{"formula": "As₂SiSe₅", "sg": "P2₁/c", "xc": "ML-HSE06+D3", "estimated VBM–CBM gap [eV]": 2.24}
{"formula": "cesium potassium silver fluoride CsKAg₂F₈", "sg": "P1̄", "xc": "ML-hybrid DFT (HSE06)", "estimated VBM–CBM gap [eV]": 3.54}
{"formula": "Nb₂AlV₃MoO₁₇", "sg": "P6̄", "xc": "ML-hybrid DFT (HSE06)", "estimated VBM–CBM gap [eV]": 3.61}
{"formula": "SbPS4", "sg": "P21/m", "xc": "ML-hybrid DFT (HSE06)", "estimated VBM–CBM gap [eV]": 2.36}
{"formula": "RbSr₄Cl₅O₆", "sg": "P4/nmm", "xc": "ML-hybrid DFT (HSE06)", "estimated VBM–CBM gap [eV]": 4.52}
{"formula": "RbCO₂F", "sg": "P1", "xc": "ML-hybrid DFT (HSE06)", "estimated VBM–CBM gap [eV]": 6.89}
{"formula": "Dy₃Sc₃Ga₂Hg₃S₁₅", "sg": "Pnma", "xc": "ML-HSE06+D3", "remark": "4f levels left out", "estimated VBM–CBM gap [eV]": 2.53}
{"formula": "Pb2YSbS6", "sg": "P3m1", "xc": "ML-hybrid DFT (HSE06)", "estimated VBM–CBM gap [eV]": 0.91}
{"formula": "TiV₂Cr intermetallic", "sg": "F4̄3m", "xc": "ML-hybrid DFT (HSE06)", "estimated VBM–CBM gap [eV]": 0.00}
{"formula": "magnesium aluminum fluoride MgAlF₆", "sg": "Pnma", "xc": "ML-hybrid DFT (HSE06)", "estimated VBM–CBM gap [eV]": 0.38}
{"formula": "C₁₂H₁₄V₂O₂S₂", "sg": "P1̄", "xc": "ML-hybrid DFT (HSE06)", "estimated VBM–CBM gap [eV]": 3.16}
{"formula": "Cr3CoCu2Te6Se2", "sg": "Cm", "xc": "ML-hybrid DFT (HSE06)", "estimated VBM–CBM gap [eV]": 0.00}
{"formula": "silver scandium fluoride Ag₂ScF₅", "sg": "Pnma", "xc": "ML-hybrid DFT (HSE06)", "estimated VBM–CBM gap [eV]": 3.88}
{"formula": "Tl2AuF6", "sg": "C2/m", "xc": "ML-hybrid DFT (HSE06)", "estimated VBM–CBM gap [eV]": 2.33}
{"formula": "strontium calcium lanthanum selenide Sr₇CaLa₁₆Se₄₈", "sg": "P3̄1m", "xc": "ML-hybrid DFT (HSE06)", "estimated VBM–CBM gap [eV]": 1.43}
{"formula": "TlSnSbPt₃F₂₁", "sg": "P1̄", "xc": "ML-hybrid DFT (HSE06)", "estimated VBM–CBM gap [eV]": 1.85}
{"formula": "sodium yttrium selenide NaY₅Se₈", "sg": "I4̄", "xc": "ML-DD-r2SCANH", "estimated VBM–CBM gap [eV]": 2.75}
{"formula": "PbSb₂Al₃TaO₁₁", "sg": "P6₃mc", "xc": "ML-hybrid DFT (HSE06)", "estimated VBM–CBM gap [eV]": 4.07}
{"formula": "P₃N₃Br₃F₃", "sg": "Cmc2₁", "xc": "ML-hybrid DFT (HSE06)", "estimated VBM–CBM gap [eV]": 6.08}
{"formula": "C13H11N3O3", "sg": "Pc", "xc": "ML-hybrid DFT (HSE06)", "estimated VBM–CBM gap [eV]": 2.86}
{"formula": "Ba₂COsO₆", "sg": "Fm3̄m", "xc": "ML-hybrid DFT (HSE06)", "estimated VBM–CBM gap [eV]": 1.20}
{"formula": "Ca₅Nd₂Ta₂TiO₁₅", "sg": "R3c", "xc": "ML-hybrid DFT (HSE06)", "remark": "4f levels left out", "estimated VBM–CBM gap [eV]": 5.03}
{"formula": "ZrGe53", "sg": "F-43m", "xc": "ML-hybrid DFT (HSE06)", "estimated VBM–CBM gap [eV]": 0.67}
{"formula": "NiReFePb intermetallic", "sg": "P1", "xc": "ML-hybrid DFT (HSE06)", "estimated VBM–CBM gap [eV]": 0.00}
{"formula": "barium calcium sulfide BaCa₃S₄", "sg": "P4/mmm", "xc": "ML-hybrid DFT (HSE06)", "estimated VBM–CBM gap [eV]": 3.03}
{"formula": "lutetium bismuth sulfide Lu₃BiS₆", "sg": "Ia3̄", "xc": "ML-hybrid DFT (HSE06)", "estimated VBM–CBM gap [eV]": 2.55}
{"formula": "Mg₁₀ZnO₁₀(OH)F", "sg": "R3̄m", "xc": "ML-hybrid DFT (HSE06)", "estimated VBM–CBM gap [eV]": 5.49}
{"formula": "HgInAsSe", "sg": "P4̄m2", "xc": "ML-hybrid DFT (HSE06)", "estimated VBM–CBM gap [eV]": 0.10}
{"formula": "magnesium manganese scandium sulfide MgMnSc₄S₈", "sg": "R3m", "xc": "ML-GW (G₀W₀@r2SCAN)", "estimated VBM–CBM gap [eV]": 2.52}
{"formula": "SbSe", "sg": "P1", "xc": "ML-GW (G₀W₀@r2SCAN)", "estimated VBM–CBM gap [eV]": 1.05}
{"formula": "Cu₂SnGeAs₄", "sg": "I4̄", "xc": "ML-hybrid DFT (HSE06)", "estimated VBM–CBM gap [eV]": 0.00}
{"formula": "C13H19GeO4", "sg": "P21", "xc": "ML-hybrid DFT (HSE06)", "estimated VBM–CBM gap [eV]": 4.41}